Machine-learning estimates, not calculations

{"compound": "monoclinic Lu2WO6(001) with a monoclinic As2Se3(010) overlayer", "method": "ML-r²SCAN+rVV10", "work of separation per unit area [J/m^2]": 0.4}
{"compound": "fcc Pt(111) with a cubic SrHg(100) overlayer", "method": "ML-r²SCAN+rVV10", "work of separation per unit area [J/m^2]": 3.3}